TlPd2(PO4)2 (Fddd) / ML-r2SCAN / E_coh per atom: 4.63 eV/atom